A fitted model's guesses for known or invented materials (not first-principles results).

We ran ML-r2SCAN+rVV10 with HSE06 band edges on a cubic LaBi(100)/orthorhombic LaRhO$_3$(001) stack, coincidence cell 3 (remark: this method failed a lab check) and found that its electron barrier is 0.82 eV.